crystal, space group, functional, imaginary part of the interband dielectric function at 1.5 eV
Sc6Ru2Ag, Immm, ML-r2SCAN meta-GGA, 28.1
Sc4GeAsSe2, P2/m, ML-r2SCAN meta-GGA, 11.0
AgAsSe, Pnma, ML-r2SCAN+rVV10, 5.09
Te7Al, Fm-3m, ML-r2SCAN meta-GGA, 22.8
Ba4Ge8Pd21Rh3, P4/mmm, ML-r2SCAN meta-GGA, 27.6
Mg14ZnAl, Amm2, ML-r2SCAN meta-GGA, 27.2
Ti4InGaO2, P-6m2, ML-r2SCAN meta-GGA, 25.2
Sc3Zr, Imm2, ML-r2SCAN meta-GGA, 22.2
PdAu2Zn6, R3m, ML-r2SCAN meta-GGA, 18.1
Nb2RhZn6, P-3m1, ML-r2SCAN meta-GGA, 28.0
Ti6AuZn5, Cmmm, ML-r2SCAN meta-GGA, 22.1
BaZn4Sn3, R3m, ML-r2SCAN meta-GGA, 30.5
CaY2MgS, Imm2, ML-r2SCAN meta-GGA, 14.7
Al3Cu4Ir2Pd, Pmmm, ML-r2SCAN meta-GGA, 24.3
Mg5Zn10Si6Au12, P1, ML-r2SCAN meta-GGA, 26.1
LaAgPdGe2, P4/nmm, ML-r2SCAN meta-GGA, 14.9
Cu12Ga, R-3, ML-r2SCAN meta-GGA, 5.73
Bi2IrAuGa4, Amm2, ML-r2SCAN meta-GGA, 31.3
CaRh2MgAl, I-4m2, ML-r2SCAN meta-GGA, 23.1
Th2Te, I4/mcm, ML-r2SCAN meta-GGA, 30.0
Nb2Cr8Ni2S11, P2/c, ML-r2SCAN meta-GGA, 12.8
Ca2La2B20RuRh, C2, ML-r2SCAN meta-GGA, 11.6
Ti9Ge9MoPt4Rh6, P-62m, ML-r2SCAN meta-GGA, 28.5
HfNiGe2, P4/nmm, ML-r2SCAN meta-GGA, 26.4
NbFeRhAg, Pmmm, ML-r2SCAN meta-GGA, 42.0
Nb3Co2, I4/mmm, ML-r2SCAN meta-GGA, 31.3
Zn3Ag6Ge, I4122, ML-r2SCAN meta-GGA, 29.1
Ag2Au4Zn, Cmcm, ML-r2SCAN meta-GGA, 12.0
Ti4AgZn, P4/mmm, ML-r2SCAN meta-GGA, 32.7
GaGeAg2, P4/mmm, ML-r2SCAN+rVV10, 27.3
V2NbFe, Immm, ML-r2SCAN meta-GGA, 37.0
Hf2Ge, C2/m, ML-r2SCAN meta-GGA, 21.5